Surrogate-model predictions

At the ML-estimated r²SCAN+rVV10 level, a LaSn$_{3}$(111) [Pm$\bar{3}$m]/WSe$_{2}$(0001) [P6$_{3}$/mmc] stack (remark: this method failed a lab check: work of separation) shows an ideal work of separation of 0.46 J/m².
At the ML-estimated r²SCAN+rVV10 level, a Ni$_{3}$Ge(100) [Pm$\bar{3}$m]/BaBr$_{2}$(100) [Pnma] stack (remark: this method failed a lab check: work of separation) shows an ideal work of separation of 1.04 J/m².
At the ML-estimated r²SCAN+rVV10 level, a LaSe(100) [Fm$\bar{3}$m]/ZnGeP$_{2}$(110) [I$\bar{4}$2d] stack (remark: this method failed a lab check: work of separation) shows an ideal work of separation of 1.54 J/m².
At the ML-estimated r²SCAN+rVV10 level, a CoSn(10$\bar{1}$0) [P6/mmm]/Ca$_{3}$VN$_{3}$(010) [Cmcm] stack (remark: this method failed a lab check: work of separation) shows an ideal work of separation of 1.52 J/m².
According to ML-estimated r²SCAN+rVV10, I4/mmm HfH2(101) on R-3 La4Ti3O12(10-14) (remark: this method failed a lab check: work of separation) has an ideal work of separation of 1.38 J/m².
According to ML-estimated r²SCAN+rVV10, an In(101) [I4/mmm]/Rh$_{2}$S$_{3}$(001) [Pbcn] stack (remark: this method failed a lab check: work of separation) has an ideal work of separation of 1.57 J/m².
At the ML-estimated r²SCAN+rVV10 level, Fm-3m VH2(110) on P4/mmm CoPt(001) shows an ideal work of separation of 4.01 J/m².
At the ML-estimated r²SCAN+rVV10 level, a BaAg$_{5}$(10$\bar{1}$0) [P6/mmm]/W(100) [Im$\bar{3}$m] stack shows an ideal work of separation of 2.79 J/m².